Estimates for ideal, clean interfaces

When KO(110) with a MoP₂(010) overlayer is calculated with ML-predicted r2SCAN+rVV10 (remark: this method failed a lab check: work of separation), the work of separation (WoS) is 0.9 J m-2.

When Ni₃B(001) with a Ta(110) overlayer is calculated with ML-predicted r2SCAN+rVV10, the work of separation (WoS) is 4.99 J m-2.

When Sr(101̄1) with a Ti₂AlN(0001) overlayer is calculated with ML-predicted r2SCAN+rVV10, the work of separation (WoS) is 1.98 J m-2.

When I41md NbP(103) on R-3m LaCuO2(11-20) is calculated with ML-predicted r2SCAN+rVV10 (remark: this method failed a lab check: work of separation), the work of separation (WoS) is 0.9 J m-2.

We ran ML-predicted r2SCAN+rVV10 on Pm-3m MgPd(110) on Fm-3m K2Se(110) (remark: this method failed a lab check: work of separation) and found that its work of separation (WoS) is 0.74 J m-2.

We ran ML-predicted r2SCAN+rVV10 on Cu(110) with an Au(110) overlayer and found that its work of separation (WoS) is 2.82 J m-2.

We ran ML-predicted r2SCAN+rVV10 on C2/m TaTe2(20-1) on Fm-3m TaC(100) and found that its work of separation (WoS) is 0.98 J m-2.

When Ba₂OTe(001) with a Li(110) overlayer is calculated with ML-predicted r2SCAN+rVV10 (remark: this method failed a lab check: work of separation), the work of separation (WoS) is 0.4 J m-2.